1. Sr2NbRuO10 (P21/c): ML-DFT (r2SCAN) estimated band gap 0.86 eV
2. C8H20Cu3N2O14P4 (P-1): ML-r2SCAN+rVV10 estimated band gap 1.51 eV
3. TmVC2 (Pnma): ML-DFT (r2SCAN) (remark: 4f levels left out) estimated band gap 0.00 eV
4. Mg3(PO4)2-III: ML-DFT (r2SCAN) estimated band gap 5.86 eV
5. NiBi12IrPt2 (P-421m): ML-DFT (r2SCAN) estimated band gap 0.00 eV
6. Sr6Zn7Ga4Se9O37 (P-1): ML-DFT (r2SCAN) estimated band gap 4.17 eV
7. Sr4Zr7Si6Ru8 (P4/mmm): ML-DFT (r2SCAN) estimated band gap 0.00 eV
8. PdHf2Te4 (P3m1): ML-r2SCAN+rVV10 estimated band gap 0.00 eV
9. Sr7FeCu22Ge18 (R3m): ML-DFT (r2SCAN) estimated band gap 0.00 eV
10. RbGe4I6F3 (R3m): ML-r2SCAN+rVV10 estimated band gap 2.02 eV
11. La3Nd2Mg2Co3O14 (P-1): ML-r2SCAN+U (remark: 4f levels left out) estimated band gap 1.87 eV
12. CsSrInTe3 (Cmcm): ML-r2SCAN+rVV10 estimated band gap 1.21 eV
13. Sb2MoSe3S3 (Cmc21): ML-r2SCAN+rVV10 estimated band gap 0.40 eV
14. Al2Ga2Fe2Hg3Se12 (P63/mmc): ML-r2SCAN+rVV10 estimated band gap 0.49 eV
15. Sc4IrSn3 (Pmm2): ML-DFT (r2SCAN) estimated band gap 0.00 eV
16. Be7AgC15S14N15 (Cm): ML-r2SCAN+rVV10 estimated band gap 2.00 eV
17. La2ThZrN4 (P2): ML-DFT (r2SCAN) estimated band gap 0.00 eV
18. Hf2GeSb3 (P-4m2): ML-DFT (PBEsol) estimated band gap 0.00 eV
19. AuPO4 (I-4): ML-DFT (r2SCAN) estimated band gap 2.06 eV
20. Y3Ga3PC2S3 (Pnnm): ML-DFT (r2SCAN) estimated band gap 0.00 eV
21. La2ScCoRu2S7 (P-3m1): ML-DFT (r2SCAN) estimated band gap 0.23 eV
22. CaAg2Zn10 (Fmmm): ML-DFT (r2SCAN) estimated band gap 0.00 eV
23. Cd2ZnSe3 (Cmc21): ML-DFT (r2SCAN) estimated band gap 1.30 eV
24. HfTcSb (Amm2): ML-DFT (r2SCAN) estimated band gap 0.00 eV